Estimated by a model fitted to DFT

monoclinic HfO$_2$ (P2$_1$/c), tellurium incorporated on the oxygen sublattice adjacent to tungsten incorporated on the hafnium sublattice
functional: surrogate DFT-HSE06
E$_{bind}$ (isolated defects minus complex) for Te$_{\mathrm{O}}^{2-}$ + W$_{\mathrm{Hf}}^{1-}$ ⇌ (Te$_{\mathrm{O}}$–W$_{\mathrm{Hf}}$)$^{3-}$: 1.7 eV

alpha-GaN, yttrium incorporated on the gallium sublattice adjacent to the gallium self-interstitial
functional: ML-predicted DFT-HSE06
E$_{bind}$ (isolated defects minus complex) for Fermi energy at mid-gap: 1 eV

ZB GaAs, manganese incorporated on the gallium sublattice adjacent to an arsenic-site vacancy
functional: surrogate DFT-HSE06
E$_{bind}$ (isolated defects minus complex) for Mn$_{\mathrm{Ga}}^{1+}$ + V$_{\mathrm{As}}^{1+}$ ⇌ (Mn$_{\mathrm{Ga}}$–V$_{\mathrm{As}}$)$^{2+}$: 0.83 eV

4H-SiC, carbon-site vacancy adjacent to interstitial vanadium
functional: ML-predicted DFT-HSE06
E$_{bind}$ (isolated defects minus complex) for V$_{\mathrm{C}}^{0}$ + vanadium$_{\mathrm{i}}^{0}$ ⇌ (V$_{\mathrm{C}}$–vanadium$_{\mathrm{i}}$)$^{0}$: 3.89 eV

rock-salt MgO, scandium incorporated on the magnesium sublattice adjacent to zirconium incorporated on the magnesium sublattice
functional: ML-estimated DFT-HSE06
E$_{bind}$ (isolated defects minus complex) for Fermi energy at the valence band edge: -0.85 eV

cubic ZnSe, germanium incorporated on the zinc sublattice adjacent to tantalum incorporated on the zinc sublattice
functional: estimated DFT-HSE06
E$_{bind}$ (isolated defects minus complex) for neutral pair from neutral constituents: 0.31 eV

wurtzite ZnO, selenium incorporated on the oxygen sublattice adjacent to silicon incorporated on the zinc sublattice
functional: ML-estimated DFT-HSE06
E$_{bind}$ (isolated defects minus complex) for neutral pair from neutral constituents: -0.31 eV

corundum (Al$_2$O$_3$), cadmium incorporated on the aluminum sublattice adjacent to interstitial vanadium
functional: surrogate DFT-HSE06
E$_{bind}$ (isolated defects minus complex) for Fermi energy at mid-gap: 1.2 eV

alpha-SnO, beryllium incorporated on the tin sublattice adjacent to niobium incorporated on the tin sublattice
functional: ML-estimated DFT-HSE06
E$_{bind}$ (isolated defects minus complex) for Be$_{\mathrm{Sn}}^{2-}$ + Nb$_{\mathrm{Sn}}^{1+}$ ⇌ (Be$_{\mathrm{Sn}}$–Nb$_{\mathrm{Sn}}$)$^{1-}$: 0.62 eV

diamond cubic Si (Fd$\bar{3}$m), interstitial carbon adjacent to interstitial iron
functional: ML-DFT-HSE06
E$_{bind}$ (isolated defects minus complex) for C$_{\mathrm{i}}^{1-}$ + Fe$_{\mathrm{i}}^{0}$ ⇌ (C$_{\mathrm{i}}$–Fe$_{\mathrm{i}}$)$^{1-}$: 1.47 eV

zircon-type ZrSiO$_4$, strontium incorporated on the zirconium sublattice adjacent to interstitial cobalt
functional: ML-estimated DFT-HSE06
E$_{bind}$ (isolated defects minus complex) for neutral pair from neutral constituents: 8.09 eV

beta-Ga$_2$O$_3$, oxygen-site vacancy adjacent to interstitial carbon
functional: ML-predicted DFT-HSE06
E$_{bind}$ (isolated defects minus complex) for neutral pair from neutral constituents: 1.09 eV

wurtzite BeO, lithium incorporated on the beryllium sublattice adjacent to an oxygen-site vacancy
functional: surrogate DFT-HSE06
E$_{bind}$ (isolated defects minus complex) for Fermi energy at the valence band edge: 1.41 eV

h-BN (P6$_3$/mmc), arsenic incorporated on the nitrogen sublattice adjacent to tantalum incorporated on the boron sublattice
functional: ML-DFT-HSE06
E$_{bind}$ (isolated defects minus complex) for As$_{\mathrm{N}}^{0}$ + Ta$_{\mathrm{B}}^{1+}$ ⇌ (As$_{\mathrm{N}}$–Ta$_{\mathrm{B}}$)$^{1+}$: 1.37 eV

HfZrO$_4$ (Pc), lutetium incorporated on the hafnium sublattice adjacent to magnesium incorporated on the zirconium sublattice, alloy with ordered site occupancy
functional: ML-predicted DFT-HSE06
E$_{bind}$ (isolated defects minus complex) for Lu$_{\mathrm{Hf}}^{0}$ + Mg$_{\mathrm{Zr}}^{1+}$ ⇌ (Lu$_{\mathrm{Hf}}$–Mg$_{\mathrm{Zr}}$)$^{1+}$: 0.98 eV

cubic Y2O3 (Ia-3), Ga on O's site next to Hf on Y's site
functional: ML-DFT-HSE06
E$_{bind}$ (isolated defects minus complex) for Ga$_{\mathrm{O}}^{3+}$ + Hf$_{\mathrm{Y}}^{1+}$ ⇌ (Ga$_{\mathrm{O}}$–Hf$_{\mathrm{Y}}$)$^{4+}$: -0.31 eV

β-Si$_3$N$_4$, silicon-site vacancy adjacent to interstitial potassium
functional: ML-DFT-HSE06
E$_{bind}$ (isolated defects minus complex) for V$_{\mathrm{Si}}^{3-}$ + K$_{\mathrm{i}}^{1+}$ ⇌ (V$_{\mathrm{Si}}$–K$_{\mathrm{i}}$)$^{2-}$: 3.99 eV

bixbyite In$_2$O$_3$ (Ia$\bar{3}$), arsenic incorporated on the indium sublattice adjacent to fluorine incorporated on the oxygen sublattice
functional: surrogate DFT-HSE06
E$_{bind}$ (isolated defects minus complex) for As$_{\mathrm{In}}^{0}$ + F$_{\mathrm{O}}^{1+}$ ⇌ (As$_{\mathrm{In}}$–F$_{\mathrm{O}}$)$^{1+}$: 0.53 eV

zinc-blende InP (F$\bar{4}$3m), sulfur incorporated on the phosphorus sublattice adjacent to interstitial nickel
functional: estimated DFT-HSE06
E$_{bind}$ (isolated defects minus complex) for neutral pair from neutral constituents: 0.04 eV

diamond (C), interstitial potassium adjacent to interstitial nickel
functional: surrogate DFT-HSE06
E$_{bind}$ (isolated defects minus complex) for K$_{\mathrm{i}}^{1+}$ + Ni$_{\mathrm{i}}^{1-}$ + e⁻ ⇌ (K$_{\mathrm{i}}$–Ni$_{\mathrm{i}}$)$^{1-}$: 1.99 eV

alpha-quartz SiO$_2$ (P3$_2$21), gallium incorporated on the silicon sublattice adjacent to tin incorporated on the silicon sublattice
functional: surrogate DFT-HSE06
E$_{bind}$ (isolated defects minus complex) for Ga$_{\mathrm{Si}}^{1-}$ + Sn$_{\mathrm{Si}}^{0}$ ⇌ (Ga$_{\mathrm{Si}}$–Sn$_{\mathrm{Si}}$)$^{1-}$: -0.05 eV

cubic AlAs, beryllium incorporated on the aluminum sublattice adjacent to hafnium incorporated on the aluminum sublattice
functional: ML-DFT-HSE06
E$_{bind}$ (isolated defects minus complex) for neutral pair from neutral constituents: 2.37 eV

wurtzite AlN (P63mc), Be on Al's site next to Te on N's site
functional: ML-DFT-HSE06
E$_{bind}$ (isolated defects minus complex) for Be$_{\mathrm{Al}}^{1-}$ + Te$_{\mathrm{N}}^{1+}$ ⇌ (Be$_{\mathrm{Al}}$–Te$_{\mathrm{N}}$)$^{0}$: 1.77 eV

2H-WSe$_2$ (P6$_3$/mmc), calcium incorporated on the tungsten sublattice adjacent to interstitial hydrogen
functional: ML-estimated DFT-HSE06
E$_{bind}$ (isolated defects minus complex) for Ca$_{\mathrm{W}}^{3-}$ + H$_{\mathrm{i}}^{1+}$ ⇌ (Ca$_{\mathrm{W}}$–H$_{\mathrm{i}}$)$^{2-}$: 1.58 eV